K6NbP3O [P213], neutral K vacancy, K-rich
functional: ML-r2SCAN+rVV10
ΔE_f: 1.56 eV

Ba2PtO3 [Imm2], neutral Pt vacancy, Pt-rich
functional: ML-DFT-r2SCAN
ΔE_f: 0.91 eV